# Approximate values from a learned model for known or invented materials (not simulated directly)

calcium chloride hydroxide (P6₃mc, No. 186) by ML-DFT-r2SCAN -> ⟨ωph⟩ 588 cm^-1
K2Sr2Ca2CdSb4 (R3) by ML-r2SCAN+rVV10 -> ⟨ωph⟩ 107 cm^-1
lanthanum(III) selenate (R3̄c, No. 167) by ML-DFT-r2SCAN -> ⟨ωph⟩ 370 cm^-1
Sr4AsSe2 (Cmcm) by ML-r2SCAN+rVV10 -> ⟨ωph⟩ 112 cm^-1
YAuAl (Pnma) by ML-DFT-r2SCAN -> ⟨ωph⟩ 153 cm^-1
FrIn₅S₈ (C2/m, No. 12) by ML-DFT-r2SCAN -> ⟨ωph⟩ 174 cm^-1
Zn₃Ni₂₀As₆ (Fm3̄m, No. 225) by ML-DFT-r2SCAN -> ⟨ωph⟩ 180 cm^-1
CsCrV₂O₇ (P2/c, No. 13) by ML-r2SCAN+U -> ⟨ωph⟩ 391 cm^-1
ZrCo₂Si₂ (I4/mmm, No. 139) by ML-DFT-r2SCAN -> ⟨ωph⟩ 282 cm^-1
Na₂YScS₄ (P4₂/nnm, No. 134) by ML-DFT-r2SCAN -> ⟨ωph⟩ 193 cm^-1
ScRuCuIn (Pmmm, No. 47) by ML-DFT-r2SCAN -> ⟨ωph⟩ 156 cm^-1
MnTa4S8 (P63/mmc) by ML-DFT-r2SCAN -> ⟨ωph⟩ 242 cm^-1